Values estimated by a neural network for possibly hypothetical materials (not simulated directly):

With ML-r²SCAN+rVV10, we obtain for 2L-Ta₂PtSe₆ (remark: this method failed a lab check) a work of separation W_sep of 0.343 J m⁻². Calculations on bilayer Pd5AlI2 with ML-r²SCAN+rVV10 (remark: this method failed a lab check) yield a work of separation W_sep of 0.385 J m⁻². Calculations on 2L-GaGeTe with ML-r²SCAN+rVV10 (remark: this method failed a lab check) yield a work of separation W_sep of 0.251 J m⁻². With ML-r²SCAN+rVV10, we obtain for 2L-FeGa₂S₄ (remark: this method failed a lab check) a work of separation W_sep of 0.263 J m⁻². With ML-r²SCAN+rVV10, we obtain for bilayer Bi2Te3 (remark: this method failed a lab check) a work of separation W_sep of 0.301 J m⁻². Calculations on 2L-WS₃ with ML-r²SCAN+rVV10 (remark: this method failed a lab check) yield a work of separation W_sep of 0.313 J m⁻². Calculations on 2L-Hg₃PSe₄I with ML-r²SCAN+rVV10 (remark: this method failed a lab check) yield a work of separation W_sep of 0.305 J m⁻². Calculations on 2L-CuTeBr with ML-r²SCAN+rVV10 (remark: this method failed a lab check) yield a work of separation W_sep of 0.318 J m⁻². Calculations on 2L-NiCl₃F with ML-r²SCAN+rVV10 (remark: this method failed a lab check) yield a work of separation W_sep of 0.250 J m⁻². With ML-r²SCAN+rVV10, we obtain for 2L-Sb₂SO₆ (remark: this method failed a lab check) a work of separation W_sep of 0.393 J m⁻². With ML-r²SCAN+rVV10, we obtain for 2L-Li₂Sn(OH)₆ (remark: this method failed a lab check) a work of separation W_sep of 0.463 J m⁻². With ML-r²SCAN+rVV10, we obtain for 2L-FeOBr (remark: this method failed a lab check) a work of separation W_sep of 0.232 J m⁻². Calculations on 2L-CuBr(OH) with ML-r²SCAN+rVV10 (remark: this method failed a lab check) yield a work of separation W_sep of 0.389 J m⁻². Calculations on bilayer CrAgP2Se6 with ML-r²SCAN+rVV10 (remark: this method failed a lab check) yield a work of separation W_sep of 0.262 J m⁻². With ML-r²SCAN+rVV10, we obtain for 2L-La₂TeI₂ (remark: this method failed a lab check) a work of separation W_sep of 0.206 J m⁻². With ML-r²SCAN+rVV10, we obtain for 2L-YSe₃ (remark: this method failed a lab check) a work of separation W_sep of 0.372 J m⁻². With ML-r²SCAN+rVV10, we obtain for 2L-TiCl₂ (remark: this method failed a lab check) a work of separation W_sep of 0.198 J m⁻². Calculations on bilayer AuBr with ML-r²SCAN+rVV10 (remark: this method failed a lab check) yield a work of separation W_sep of 0.255 J m⁻². Calculations on 2L-CaHBr with ML-r²SCAN+rVV10 (remark: this method failed a lab check) yield a work of separation W_sep of 0.278 J m⁻². Calculations on 2L-LaI₂ with ML-r²SCAN+rVV10 (remark: this method failed a lab check) yield a work of separation W_sep of 0.211 J m⁻². With ML-r²SCAN+rVV10, we obtain for bilayer KZr2O4(OH) (remark: this method failed a lab check) a work of separation W_sep of 0.453 J m⁻². Calculations on 2L-KB(OH)₄ with ML-r²SCAN+rVV10 (remark: this method failed a lab check) yield a work of separation W_sep of 0.511 J m⁻². Calculations on 2L-Ta₂BiS₂ with ML-r²SCAN+rVV10 (remark: this method failed a lab check) yield a work of separation W_sep of 0.416 J m⁻². Calculations on 2L-NaB(OH)₄ with ML-r²SCAN+rVV10 (remark: this method failed a lab check) yield a work of separation W_sep of 0.563 J m⁻². Calculations on bilayer TaNi2S2 with ML-r²SCAN+rVV10 (remark: this method failed a lab check) yield a work of separation W_sep of 0.379 J m⁻². With ML-r²SCAN+rVV10, we obtain for 2L-CrSbSe₄ (remark: this method failed a lab check) a work of separation W_sep of 0.304 J m⁻². With ML-r²SCAN+rVV10, we obtain for 2L-Cu₃Se₂O₆Cl₂ (remark: this method failed a lab check) a work of separation W_sep of 0.270 J m⁻². With ML-r²SCAN+rVV10, we obtain for 2L-LaOI (remark: this method failed a lab check) a work of separation W_sep of 0.257 J m⁻². With ML-r²SCAN+rVV10, we obtain for 2L-ScHCl (remark: this method failed a lab check) a work of separation W_sep of 0.232 J m⁻². Calculations on 2L-BaPbF₄ with ML-r²SCAN+rVV10 (remark: this method failed a lab check) yield a work of separation W_sep of 0.352 J m⁻². With ML-r²SCAN+rVV10, we obtain for bilayer MnS (remark: this method failed a lab check) a work of separation W_sep of 0.381 J m⁻². Calculations on 2L-CrSiTe₃ with ML-r²SCAN+rVV10 (remark: this method failed a lab check) yield a work of separation W_sep of 0.274 J m⁻².